{"compound": "Ga0.9Ti0.1O1.33N0.15 on an InGaP2 substrate", "method": "ML-r²SCAN with hybrid band edges", "remark": "a learned potential made the glass; this method failed a lab check", "conduction band offset (CBO, barrier for electrons) [eV]": 0.21}
{"compound": "Cu(111)–ZrO2(110) (polar orthorhombic hafnia structure) interface", "method": "ML-r²SCAN+rVV10 with HSE06 band edges", "n-type Schottky barrier height [eV]": 2.25}
{"compound": "amorphous Si97Ca3 oxide", "method": "ML-r²SCAN with HSE06's shift", "remark": "a learned potential made the glass; this method failed a lab check", "predicted optical band gap Eg from the Tauc plot [eV]": 7.70}
{"compound": "Cu2As on InAlP2(001)", "method": "ML-r²SCAN with HSE06 band edges", "remark": "this method failed a lab check", "n-type Schottky barrier height [eV]": 1.20}